Estimated by a model fitted to DFT

Calculations on the 1NN complex of the N vacancy with the Fe_i defect in h-BN [P63/mmc] with surrogate HSE06 yield a fixed-charge binding energy for v_N(+1) + Fe_i(+1) → v_N–Fe_i(+2) of 0.16 eV.